Surrogate-model predictions (not simulated directly).

When amorphous As52In19Ga4S25 is calculated with ML-r2SCAN+rVV10 (remark: a learned potential made the glass), the mass density is 4.81 g cm⁻³.

When amorphous Se52Al30Ge18 is calculated with ML-r2SCAN+rVV10 (remark: a learned potential made the glass), the mass density is 4.10 g cm⁻³.

We ran ML-r2SCAN+rVV10 on amorphous Si0.85Ca0.1Ba0.05O0.38N0.98 (remark: a learned potential made the glass) and found that its mass density is 3.09 g cm⁻³.

We ran ML-r2SCAN+rVV10 on amorphous HfO2-ZrO2-SiO2-Al2O3 (molar ratio 58.9:20:15.8:5.3) (remark: a learned potential made the glass) and found that its mass density is 7.13 g cm⁻³.

We ran ML-r2SCAN+rVV10 on amorphous Si61Ge25Na14 oxide (remark: a learned potential made the glass) and found that its mass density is 2.73 g cm⁻³.

When amorphous SiO2-Y2O3-B2O3 (molar ratio 82.4:15.9:1.8) is calculated with ML-r2SCAN+rVV10 (remark: a learned potential made the glass), the mass density is 3.11 g cm⁻³.

When amorphous Ta0.93Lu0.07O0.97N0.97 is calculated with ML-r2SCAN+rVV10 (remark: a learned potential made the glass), the mass density is 9.09 g cm⁻³.

When amorphous Co59Zr27B14 is calculated with ML-r2SCAN (remark: a learned potential made the glass), the mass density is 7.76 g cm⁻³.

We ran ML-r2SCAN on W78Si11Nb11 glass (remark: a learned potential made the glass) and found that its mass density is 16.04 g cm⁻³.

We ran ML-r2SCAN+rVV10 on amorphous Se63In32Ge5 (remark: a learned potential made the glass) and found that its mass density is 5.35 g cm⁻³.

We ran ML-r2SCAN+rVV10 on amorphous Ta2O5-SiO2-ZrO2 (20.3 mol% SiO2 and 10.2 mol% ZrO2, balance Ta2O5) (remark: a learned potential made the glass) and found that its mass density is 6.76 g cm⁻³.

We ran ML-r2SCAN+rVV10 on amorphous Al89La7Y4 oxynitride with 44% N (remark: a learned potential made the glass) and found that its mass density is 3.54 g cm⁻³.

When amorphous ZnO-TeO2 (molar ratio 72:28) is calculated with ML-r2SCAN+rVV10 (remark: a learned potential made the glass), the mass density is 5.60 g cm⁻³.

We ran ML-r2SCAN on amorphous Fe51Co37B12 (remark: a learned potential made the glass) and found that its mass density is 7.91 g cm⁻³.

We ran ML-r2SCAN+rVV10 on amorphous SiO2-BaO-Ta2O5 (molar ratio 46.9:41.3:11.7) (remark: a learned potential made the glass) and found that its mass density is 4.92 g cm⁻³.

We ran ML-r2SCAN+rVV10 on amorphous Sb13Se57Bi30 (remark: a learned potential made the glass) and found that its mass density is 6.14 g cm⁻³.